Predictions of a model fitted to DFT:

ML-DFT (r2SCAN) run on MgZnTe₂ (Pna2₁) finished: electron Fröhlich coupling constant = 0.4
ML-r²SCAN+rVV10 and r²SCAN run on Cd3TeS2 (C2/m) finished: electron Fröhlich coupling constant = 0.5